Estimated by a model fitted to DFT

MgAu(100) (Pm-3m)/HgCdTe2(001) (P-4m2) [zincblende (100)] stack by ML-estimated r2SCAN+rVV10 (remark: this method failed a lab check: work of separation) -> ideal work of separation (W_sep) 1.22 J m⁻²
Zn(0001) (P63/mmc)/KLaO2(10-14) (R-3m) stack by ML-estimated r2SCAN+rVV10 (remark: this method failed a lab check: work of separation) -> ideal work of separation (W_sep) 0.66 J m⁻²
Ag(001) on Ga2O3(010) (β-gallia structure) by ML-estimated r2SCAN+rVV10 (remark: this method failed a lab check: a work of adhesion's change between two substrates) -> separation work 1.33 J m⁻²
Nb(111) (Im-3m)/Cu2S(101) (P43212) stack by ML-estimated r2SCAN+rVV10 (remark: this method failed a lab check: work of separation) -> ideal work of separation (W_sep) 3.4 J m⁻²
NiGe(011) (Pnma)/Rb2Se3(110) (Cmc21) stack by ML-estimated r2SCAN+rVV10 (remark: this method failed a lab check: work of separation) -> ideal work of separation (W_sep) 0.58 J m⁻²
P6/mmm YbSi2(11-20) on F-43m GaAs(111)A by ML-estimated r2SCAN+rVV10 (remark: this method failed a lab check: work of separation) -> ideal work of separation (W_sep) 1.5 J m⁻²
La(111) (Fm-3m)/YScO3(100) (Pnma) stack by ML-estimated r2SCAN+rVV10 (remark: this method failed a lab check: work of separation) -> ideal work of separation (W_sep) 1.71 J m⁻²
I4/mcm Ta2Si(112) on P4/mmm TaRu(110) by ML-estimated r2SCAN+rVV10 -> ideal work of separation (W_sep) 4.72 J m⁻²